Learned estimates of DFT results for possibly hypothetical materials:

At the ML-r²SCAN level, Pb3Ta on amorphous SiO2 (remark: a learned potential made the glass) shows a unrelaxed work of separation of 0.04 J/m².
According to ML-r²SCAN, largely disordered PtSc in contact with a-HfO2, interfacial oxygen 4.5 nm⁻² (remark: a learned potential made the glass) has a unrelaxed work of separation of 4.08 J/m².
According to ML-r²SCAN, Al3Sr in contact with a-HfO2, interfacial oxygen 4.5 nm⁻² (remark: a learned potential made the glass) has a unrelaxed work of separation of 2.69 J/m².
At the ML-r²SCAN level, Pb3Ta in contact with a-ZrO2 (remark: a learned potential made the glass) shows a unrelaxed work of separation of 0.37 J/m².
According to ML-r²SCAN, crystalline CuTa in contact with a-Al2O3, interfacial oxygen 2 nm⁻² (remark: a learned potential made the glass) has a unrelaxed work of separation of 2.83 J/m².
According to ML-r²SCAN, CdZr in contact with a-ZrO2 (remark: a learned potential made the glass) has a unrelaxed work of separation of 2.16 J/m².
At the ML-r²SCAN level, crystalline Ta3YN4 in contact with a-ZrO2, interfacial oxygen 2 nm⁻² (remark: a learned potential made the glass) shows a unrelaxed work of separation of 3.76 J/m².
At the ML-r²SCAN level, crystalline IrTi in contact with a-Al2O3 (remark: a learned potential made the glass) shows a unrelaxed work of separation of 3.50 J/m².